At the ML-r²SCAN+rVV10 and r²SCAN level, triclinic KMgCrPS5 [No. 2] shows an electron polaron binding of 96 meV.

At the ML-r²SCAN+rVV10 and r²SCAN level, tetragonal Ag2InGaSe4 [No. 82] shows an electron polaron binding of 5 meV.